Compound  Theory  Remark  Static relative permittivity εr
amorphous Ti17.7Hf15.7O66.7  ML-r²SCAN  a learned potential made the glass  24.1
amorphous In21.8Si15.2O63  ML-r²SCAN  a learned potential made the glass  10.5